compound  theory  remark  valence band offset of the film with respect to the substrate [eV]
R-3m RbErO2(0001) on Pnna BiNbO4(010)  ML-r²SCAN+rVV10 with HSE06 band edges  4f levels left out  1.39
SeO2(100) covered by trigonal SiO2(10-10)  ML-r²SCAN+rVV10 with HSE06 band edges  -  -1.88
AlInP2(100) [zincblende (110)] covered by SrCl2(111)  ML-r²SCAN+rVV10 with HSE06 band edges  -  -3.15
Ba2BiSbO6(01-12) covered by NaInS2(10-14)  ML-r²SCAN+rVV10 with HSE06 band edges  -  -0.50
Fm-3m Ar(111) on P63/mmc MoTe2(0001)  ML-r²SCAN+rVV10 with HSE06 band edges  -  -5.95
AgAlSe2(110) covered by BaO(100)  ML-r²SCAN+rVV10 with HSE06 band edges  -  0.17
Bi2MgO6(110) covered by cubic ZnS(110)  ML-r²SCAN+rVV10 with HSE06 band edges  -  0.95
P42/mnm MgF2(101) on P63/m LaBr3(11-20)  ML-r²SCAN+rVV10 with HSE06 band edges  -  -2.67
Ca2SnO4(010) covered by GdGaO3(100)  ML-r²SCAN+rVV10 with HSE06 band edges  4f levels left out  -0.30
Si(110) covered by PrBr3(10-10), coincidence cell 2  ML-r²SCAN+rVV10 with HSE06 band edges  4f levels left out  -2.38
rhombohedral LaAlO3(10-14) covered by SiC2N4(110)  ML-r²SCAN+rVV10 with HSE06 band edges  -  0.31
SrSb2O6(10-12) covered by cubic CdSe(110)  ML-r²SCAN+rVV10 with HSE06 band edges  -  2.67
Pnma NdBO3(011) on I4/mmm Ca2ZnN2(110)  ML-r²SCAN+rVV10 with HSE06 band edges  4f levels left out  -2.84
I-42d ZnSnP2(110) on P-43m Cu3NbS4(110)  ML-r²SCAN+rVV10 with HSE06 band edges  -  0.50
I4/mmm Bi2O2Se(103) on R-3m LiRhO2(0001)  ML-r²SCAN+rVV10 with HSE06 band edges  -  0.00
Ag3PS4(100) covered by KBiS2(10-14)  ML-r²SCAN+rVV10 with HSE06 band edges  -  -0.03